Machine-learning estimates, not calculations

[ML-r2SCAN+rVV10] CaS (100) (Fm3̄m) on PbS (110) (Fm3̄m): work of separation = 0.56 J/m²